Estimated by a model fitted to DFT

Formula & Functional & Remark & Work of interfacial separation [J/m²] \\
\hline
C2/m NbSb2(10-1) on Pmn21 WTe2(001) & estimated r2SCAN+rVV10 & - & 0.3 \\
P6/mmm ScB2(11-20) on I4/mmm Gd2BiO2(001) & estimated r2SCAN+rVV10 & - & 2.3 \\
Cmcm SrSn(001) on Cmcm ScGe(001) & estimated r2SCAN+rVV10 & - & 1 \\
BaAg5 (0001)/LaPd3 (100) interface & estimated r2SCAN+rVV10 & - & 2.7 \\
WN (10-10)/Hf2S (0001) interface & estimated r2SCAN+rVV10 & - & 4.3 \\
P2/c ZnWO4(010) on Pn-3m SiC2N4(100) & estimated r2SCAN+rVV10 & - & 0.8 \\
TlI (010)/NaRhO2 (0001) interface & estimated r2SCAN+rVV10 & - & 0.7 \\
ScVO4 (100)/AlSb (110) interface & estimated r2SCAN+rVV10 & - & 1 \\
MgS (100)/Na2Te (111) interface & estimated r2SCAN+rVV10 & - & 0.3 \\
Pm-3m SrHg(100) on P4132 Ta3Al2C(110) & estimated r2SCAN+rVV10 & - & 2.3 \\
Na (111)/CaAg (010) interface & estimated r2SCAN+rVV10 & - & 0.7 \\
Pmmn Cu3Al(100) on P42/mnm MgSb2O6(101) & estimated r2SCAN+rVV10 & this method failed a lab check: work of separation & 1.8 \\
AuSn (10-10)/SrMoO4 (101) interface & estimated r2SCAN+rVV10 & this method failed a lab check: work of separation & 0.5 \\
Au (100)/NbRu (101) interface & estimated r2SCAN+rVV10 & - & 3.6 \\
V2C (010)/InGaP2 (100) [zincblende (110)] interface & estimated r2SCAN+rVV10 & this method failed a lab check: work of separation & 2.8 \\
SiSe2 (110)/CaZrO3 (010) interface & estimated r2SCAN+rVV10 & - & 0.4 \\